Predictions of a model fitted to DFT for materials that may not exist (not calculations).

V9O21(AsO4) [I-4] was studied in ML-r²SCAN shifted to the HSE06 gap, where its static electronic birefringence equals 0.120.